Formula & Functional & Remark & Static dielectric constant ε_0 \\
\hline
melt-quenched amorphous Zr13.6Hf12.5Al8.7O65.2 & ML-r²SCAN & a learned potential made the glass & 18.5 \\